{"formula": "monoclinic Mg₈Cd₁₆TeSe₁₆S₇", "sg": "Pm, monoclinic", "xc": "ML-HSEsol", "predicted energy band gap [eV]": 2.06}
{"formula": "junction between InAlAs (62.5% In) and GaAsSb (25% Sb) on In₀.₉₆₂₅Ga₀.₀₃₇₅P(110)", "xc": "ML-HSE06 + SOC", "remark": "this method failed a lab check", "CBO (second layer − the first layer) [eV]": -0.19}
{"formula": "YPb3 on Si(110)", "xc": "ML-r²SCAN", "specific interfacial energy [J/m²]": 0.51}
{"formula": "orthorhombic YGaN₂ (yttrium gallium nitride)", "sg": "Pmc2₁, orthorhombic", "case": "(130) slab", "xc": "ML-r²SCAN", "surface energy per unit area [J/m²]": 1.26}
{"formula": "monoclinic Ni(NH₃)₂C₂O₄", "sg": "C2/c, monoclinic", "xc": "ML-r²SCAN+U", "average electron effective mass [m0]": 6.6}
{"formula": "GdTaO3", "sg": "Amm2", "xc": "ML-r²SCAN", "shear modulus [GPa]": 85}
{"formula": "rhombohedral zinc trifluoromethanesulfonate (ZnC₂S₂O₆F₆)", "sg": "R3̄, rhombohedral", "xc": "ML-r²SCAN+rVV10", "remark": "without LO-TO splitting", "highest-frequency Γ mode without LO–TO splitting [cm-1]": 1282}
{"formula": "amorphous Si₃₀.₁Y₄.₅Ca₂.₆O₄₉.₇N₁₃.₂", "xc": "ML-r²SCAN+rVV10", "remark": "a learned potential made the glass", "energy of formation ΔE_f [eV atom⁻¹]": -2.65}
{"formula": "amorphous SiO2/HfO2 with an oxide layer of 75% Mo and 25% Tm", "xc": "ML-r²SCAN", "remark": "a learned potential made the glass; this method failed a lab check; the HfO2 is largely crystalline", "ΔVt [V]": -0.180}
{"formula": "AlGaN₂(100) [wurtzite (11-20)]/AlF₃(112̄0), fit 2", "xc": "ML-r²SCAN+rVV10 with HSE06 band edges", "VBO (film − the substrate) [eV]": 4.48}
{"formula": "amorphous Si83Sc17 oxynitride with 39% N", "xc": "ML-r²SCAN with HSE06's shift", "remark": "a learned potential made the glass; this method failed a lab check", "predicted Tauc gap [eV]": 4.69}
{"formula": "amorphous Ta60La34Hf6 oxide", "xc": "ML-r²SCAN+rVV10", "remark": "a learned potential made the glass", "mass per unit volume [g cm⁻³]": 7.48}
{"formula": "Bi2MgO5", "sg": "Pbca", "case": "Mo on Bi's site", "xc": "an ML model of the study of a defect (r²SCAN, against HSE06's band edges)", "remark": "further charges may be stable", "E_f(defect) at E_F = (E_V + E_C)/2 for the most favorable chemical potentials [eV]": 0.03}
{"formula": "Zr5Ge3 on Ga2AsP(001)", "xc": "ML-r²SCAN with HSE06 band edges", "remark": "this method failed a lab check", "Φ_Bn [eV]": 0.98}
{"formula": "AlGaAs₂ with an a-Y₀.₇P₀.₃O₁.₈ overlayer", "xc": "ML-r²SCAN with hybrid band edges", "remark": "a learned potential made the glass; this method failed a lab check", "CBO (insulator relative to the semiconductor) [eV]": 1.94}
{"formula": "trigonal Cr₃GaCN(0001)", "sg": "P3̄m1, trigonal", "xc": "ML-r²SCAN", "E_vac − E_F [eV]": 4.78}
{"formula": "tetragonal Ca₁₀InTeO₁₂(114)", "sg": "P4mm, tetragonal", "xc": "ML-r²SCAN", "energy of hydrogen adsorption with the regularized-restored SCAN (r²SCAN) functional [eV]": -0.88}
{"formula": "monoclinic In₅ScN₆ (indium scandium nitride)", "sg": "C2/m, monoclinic", "case": "Sc and In on each other's sites, charge: 0", "xc": "ML-r²SCAN", "E_f (close antisite pair) [eV]": -0.22}
{"formula": "tetragonal La-Sc-Ag compound LaSc₂Ag₂(100)", "sg": "P4/mbm, tetragonal", "xc": "ML-r²SCAN", "E_vac − E_F [eV]": 3.20}
{"formula": "junction between SrSn₀.₅Ti₀.₅O₃ and SrSnO₃ on KTaO₃(001)", "xc": "an ML model of a dielectric-dependent hybrid + SOC", "remark": "this method failed a lab check", "VBO (first layer − the second layer) [eV]": 0.40}
{"formula": "tetragonal Ni-Rh-Ir compound NiRh₄Ir₄", "sg": "I4/mmm, tetragonal", "xc": "ML-r²SCAN", "shear modulus [GPa]": 177}
{"formula": "monoclinic LaTi₃O₆ (lanthanum titanium oxide)", "sg": "P2₁/c, monoclinic", "case": "v_O⁰ defect, O-rich", "xc": "ML-r²SCAN+U", "defect formation energy [eV]": 6.29}
{"formula": "BAs(110)/AgCl(100)", "xc": "ML-r²SCAN+rVV10 with HSE06 band edges", "VBO (film − the substrate) [eV]": 1.25}
{"formula": "monoclinic Ca₂Ti(OH)₈", "sg": "P2₁/c, monoclinic", "xc": "ML-HSE06", "predicted energy band gap [eV]": 5.63}